ML-HSE06 gives the point defect V_F in monoclinic C15H13FN2O in P21 (remark: further charges may be stable) an acceptor ionization energy (0/-) of 3.76 eV.

ML-r2SCAN with HSE06 band edges predicts that vanadium replacing Cr in monoclinic LaCrN3 in C2/c (at the chemical potential limit most favorable to the defect) (remark: further charges may be stable) has a formation energy for E_F in the middle of the band gap of 1.00 eV.

ML-HSE06 + SOC gives the In0.1875Al0.125Ga0.6875As–AlGaP (Al fraction 0.8125) heterointerface, pseudomorphic on Al0.5625Ga0.4375P(001) (remark: this method failed a lab check) a VBO (first layer − the second layer) of 1.21 eV.

ML-HSE06 with spin-orbit coupling where it matters, over all directions gives orthorhombic Ca6Cd3H14C14O16 in Pmmn an electron effective mass m* of 1.10 mₑ.

ML-r2SCAN with HSE06's shift gives a-Ga6Ge5Se89 (remark: a learned potential made the glass; this method failed a lab check) an estimated optical band gap (Tauc) of 1.45 eV.

ML-r2SCAN+rVV10 predicts that the (11-20) face of rhombohedral K3BiO3 in R3c has a surface formation energy of 0.43 J m⁻².

ML-r2SCAN+U and HSE06 predicts that monoclinic AgFeP2O7 in P21/c has an ε_∞ of 3.29.

ML-r2SCAN+rVV10 predicts that triclinic Sr2AlBiAu2SeS6 in P-1 has a modulus of rigidity (G) of 17.9 GPa.

ML-r²SCAN gives the (310) face of tetragonal CaPaO2N in I4/mcm a VBM depth below vacuum of 4.06 eV.

ML-r²SCAN gives V2AlC on GaN(10-10) an interface energy per unit area of 0.81 J m⁻².

ML-r²SCAN gives the (10-11) face of trigonal TiMn3 in P3m1 a surface formation energy of 2.04 J m⁻².

ML-r2SCAN+rVV10 with HSE06 band edges gives 1L-α-In2Se3 (octahedral In down) in contact with ZrC(100) (remark: this method failed a lab check) an E_c − E_F at the interface of -0.51 eV.